Surrogate-model predictions

α-Al2O3 [R-3c], Li_Al substitution beside calcium replacing an aluminum atom / ML-HSE06 (remark: shallow levels aren't counted) / +1/0 level relative to the VBM: 0.72 eV
4H-SiC, nearest-neighbour configuration of a single Mg atom replacing Si and interstitial Cu / ML-estimated HSE06 (remark: shallow levels aren't counted) / energy of the +1/0 transition above the valence band top: 0.29 eV